# Properties predicted by machine learning for possibly hypothetical materials

Formula & Theory & Remark & Electron barrier from the first layer into the second [eV] \\
\hline
AgTaO3/La0.5Y0.5Al0.75Sc0.25O3 on Ba0.5Ca0.5TiO3(001) & an ML model of a dielectric-dependent hybrid+SOC & this method failed a lab check & 2.83 \\
BaHf$_x$Ti$_{1-x}$O$_3$ (x = 0.5)/YInO$_3$ heterojunction, (001) orientation, at the in-plane lattice constant of LaAl$_{0.5}$Ga$_{0.5}$O$_3$ & an ML model of a dielectric-dependent hybrid+SOC & this method failed a lab check & 0.91 \\
KNb$_x$Sb$_{1-x}$O$_3$ (x = 0.5)/Ba$_x$Sr$_{1-x}$TiO$_3$ (x = 0.5) heterojunction, (001) orientation, at the in-plane lattice constant of LaScO$_3$ & an ML model of a dielectric-dependent hybrid+SOC & this method failed a lab check & -0.45 \\
K$_x$Ag$_{1-x}$NbO$_3$ (x = 0.5)/KTa$_x$Nb$_{1-x}$O$_3$ (x = 0.5) heterojunction, (001) orientation, at the in-plane lattice constant of K$_{0.5}$Ag$_{0.5}$TaO$_3$ & an ML model of a dielectric-dependent hybrid+SOC & this method failed a lab check & 0.22 \\
KNb$_x$Sb$_{1-x}$O$_3$ (x = 0.75)/K$_x$Na$_{1-x}$NbO$_3$ (x = 0.5) heterojunction, (001) orientation, at the in-plane lattice constant of Ca$_{0.5}$Pb$_{0.5}$HfO$_3$ & an ML model of a dielectric-dependent hybrid+SOC & this method failed a lab check & -0.03 \\
SrTiO$_3$/BaHf$_x$Ge$_{1-x}$O$_3$ (x = 0.25) heterojunction, (001) orientation, at the in-plane lattice constant of Sr$_{0.5}$Pb$_{0.5}$Hf$_{0.75}$Ti$_{0.25}$O$_3$ & an ML model of a dielectric-dependent hybrid+SOC & this method failed a lab check & -0.21 \\
sodium antimonate/BiAl0.75Ga0.25O3 heterojunction grown on SrTiO3(001) & an ML model of a dielectric-dependent hybrid+SOC & this method failed a lab check & 1.00 \\
YScO$_3$/BaTiO$_3$ heterojunction, (001) orientation, at the in-plane lattice constant of BiScO$_3$ & an ML model of a dielectric-dependent hybrid+SOC & this method failed a lab check & -3.07 \\